Neural-network predictions for materials that may not exist (not first-principles results).

We ran ML-evGW0 on tetragonal Mg₃P₆Pd₁₀Si₅ (P4̄m2, tetragonal) and found that its estimated electronic band gap is 0.4 eV.
When LiCu4B10S10N10I5 (Pm) is calculated with ML-DFT-HSE06, the estimated electronic band gap is 2.0 eV.
When orthorhombic ClNOSc₂ (Pnma, orthorhombic) is calculated with ML-HSE06+D3, the estimated electronic band gap is 3.7 eV.
When triclinic B₃Ba₆O₂₆Y₉ (P1, triclinic) is calculated with ML-DFT-HSE06, the estimated electronic band gap is 3.8 eV.
We ran ML-HSE06+D3 on monoclinic Ca₃O₅Re (Pc, monoclinic) and found that its estimated electronic band gap is 2.5 eV.
When ZnGa2Se4 (Fd-3m) is calculated with ML-GW (G0W0@HSE06), the estimated electronic band gap is 1.5 eV.
When triclinic Ba₂CuHfO₆ (P1̄, triclinic) is calculated with ML-DFT-HSE06, the estimated electronic band gap is 1.6 eV.
We ran ML-DFT-HSE06 on tetragonal IrO₆Pt₂ (P4₂/mnm, tetragonal) and found that its estimated electronic band gap is 0.4 eV.
We ran ML-HSE06+D3 on rhombohedral Ga₂LuS₂Te₂ (R3̄m, rhombohedral) and found that its estimated electronic band gap is 1.6 eV.
When Mn4Nb4Bi4O23 (Cmc21) is calculated with ML-DFT-HSE06, the estimated electronic band gap is 2.3 eV.
When triclinic CaHfO₅Si (P1̄, triclinic) is calculated with ML-DD-r²SCANH, the estimated electronic band gap is 8.3 eV.
When rhombohedral CeN₈Nb₄Np₃ (R3̄m, rhombohedral) is calculated with ML-DFT-HSE06, the estimated electronic band gap is 0.0 eV.